At the ML-r2SCAN+rVV10 with HSE06 band edges level, F on Te's site in InSiTe3 (space group C2/m) (remark: further charges may be stable) shows a transition level ε(+/0) measured from the VBM of 1.01 eV. At the ML-r2SCAN with HSE06 band edges level, a Cl-for-O substitution in Sr(NO3)2 (space group #205) (remark: further charges may be stable) shows a transition level ε(+/0) measured from the VBM of 2.38 eV. According to ML-r2SCAN+rVV10 with HSE06 band edges, a F-for-Se substitution in Ac4N2Se3 (space group #15) (remark: further charges may be stable) has a transition level ε(+/0) measured from the VBM of 2.31 eV. At the ML-r2SCAN with HSE06 band edges level, the Cu interstitial in gamma-MnP4 (remark: further charges may be stable) shows a transition level ε(+/0) measured from the VBM of 1.35 eV. At the ML-r2SCAN with HSE06 band edges level, Al on Zn's site in ZnGa2O4 (space group Cmcm) (remark: further charges may be stable) shows a transition level ε(+/0) measured from the VBM of 3.71 eV. At the ML-r2SCAN with HSE06 band edges level, the H interstitial in Sr(SCN)2 (space group #15) (remark: further charges may be stable) shows a transition level ε(+/0) measured from the VBM of 2.36 eV. At the ML-hybrid DFT (HSE06) level, a F-for-O substitution in LiCa2IO6 (space group #14) (remark: further charges may be stable) shows a transition level ε(+/0) measured from the VBM of 3.06 eV. According to ML-DD-RSH-CAM, an Al-for-Ti substitution in Sn3TiO8 (space group #2) (remark: further charges may be stable) has a transition level ε(+/0) measured from the VBM of 1.28 eV.